Rough figures, taken from calculations and perturbed at random.

For a system consisting of the nitrogen-silicon pair (NO–SiY) in cubic Y2O3 (Ia-3) (remark: some electrons of Si_Y(-2) may be the host's own), the approximate hybrid DFT (HSE06) association energy for Fermi energy at the conduction band edge (energy cost of separating the pair) is about 0.08 eV.
For an olivine-type BeAl2O4 (100)/orthorhombic P (010) stack, approximate r2SCAN+rVV10 with HSE06 band edges gives the conduction-band offset (film minus the substrate) as about 6.5 eV.
The short answer is that the approximate hybrid DFT (HSE06) association energy for neutral pair from neutral constituents (energy cost of separating the pair) for P on Si's site next to Sc on Si's site in 4H-SiC (P63mc) is 2.64 eV.
Turning to an interfacial Mg_Ge or Mg_Si defect in the Ge/Si(001) heterostructure (at a coverage of 1.69 × 10¹⁴ atoms cm⁻²), the approximate DFT (r2SCAN) interface segregation energy E_seg with respect to bulk Ge amounts to about 0.09 eV.
With the approximate DFT (r2SCAN) functional, the segregation energy normalised per defect for a Σ3 (110) twist grain boundary in Cu with a vacancy at the loose site works out to about 0.08 eV.
Next is the gallium-tin pair (GaZn–SnIn) in ZnGaInO4 (P2/m, ordered alloy structure), where approximate hybrid DFT (HSE06) puts the association energy for neutral pair from neutral constituents (energy cost of separating the pair) at about -0.07 eV.
For the p-type Schottky barrier height of the interface between crystalline Mo3TaN4 and amorphous Al2O3 (remark: a learned potential made the glass; doubtful), approximate r2SCAN with HSE06 band edges yields about 4.50 eV.
We report the approximate r2SCAN+rVV10 with HSE06 band edges conduction-band offset (film minus the substrate) for an orthorhombic Ca3VN3 (001)/tetragonal MnO2 (101) stack as about 1.58 eV.
The entry for an oxygen–zirconium divacancy (VO–VZr) in ordered Hf0.5Zr0.5O2 (Pc, ordered alloy structure) (remark: the host may rearrange around v_O–v_Zr(0); v_Zr(0) can rearrange into a lower defect; the host may rearrange around v_Zr(0); v_Zr can rearrange into a lower defect) records the approximate hybrid DFT (HSE06) association energy for neutral pair from neutral constituents (energy cost of separating the pair) as about 6.6 eV.
If you need the conduction-band offset (top layer minus the bottom layer) for PtSeTe on Mo0.25W0.75Se2, approximate r2SCAN+rVV10 with HSE06 band edges gives about -0.09 eV.
Our approximate DFT (r2SCAN) estimate of the migration barrier within the (0 0 1) plane for oxygen diffusing interstitially in bulk 2H-MoS2 (neutral) is about 1.46 eV.
Entry for a monoclinic ZrS3 (001)/loellingite FeAs2 (010) stack: approximate r2SCAN+rVV10 with HSE06 band edges valence-band offset (film minus the substrate) = -0.48 eV.
Density functional theory with approximate DFT (r2SCAN) puts the vacancy formation energy for Pd migration by the vacancy mechanism in Ru (P63/mmc, hcp, on Ru's site, paired with a vacancy of Ru) at 2.48 eV.
